{"compound": "Mg₈Au₂Sn", "space_group": "No. 12", "method": "ML-DFT (r2SCAN)", "ΔH_f (incl. SOC) [eV/atom]": -0.3}
{"compound": "Tl₂Bi₂NpS₆", "space_group": "No. 50", "method": "ML-r²SCAN+rVV10", "ΔH_f (incl. SOC) [eV/atom]": -0.8}